Compound & Theory & Remark & Refractive index at 633 nm \\
\hline
(Ga2O3)0.286(SnO2)0.429(In2O3)0.143(WO3)0.143 glass & ML-r2SCAN with HSE06's shift & a learned potential made the glass; this method failed a lab check & 2.01 \\
Hf0.64Al0.36O0.36N0.97 glass & ML-r2SCAN with HSE06's shift & a learned potential made the glass; this method failed a lab check & 2.45 \\
(MgO)0.721(ZrO2)0.186(B2O3)0.093 glass & ML-r2SCAN with HSE06's shift & a learned potential made the glass; this method failed a lab check & 1.78 \\
amorphous Al61La24Y15 oxide & ML-r2SCAN with HSE06's shift & a learned potential made the glass; this method failed a lab check & 1.82 \\
Ti0.6La0.24B0.16O1.57N0.16 glass & ML-r2SCAN with HSE06's shift & a learned potential made the glass; this method failed a lab check & 2.24 \\
(SiO2)0.578(ZrO2)0.353(Al2O3)0.07 glass & ML-r2SCAN with HSE06's shift & a learned potential made the glass; this method failed a lab check & 1.71 \\
amorphous Si60Hf40 oxynitride with 72% N & ML-r2SCAN with HSE06's shift & a learned potential made the glass; this method failed a lab check & 2.20 \\
(SiO2)0.49(ZnO)0.286(HfO2)0.204(Al2O3)0.02 glass & ML-r2SCAN with HSE06's shift & a learned potential made the glass; this method failed a lab check & 1.71 \\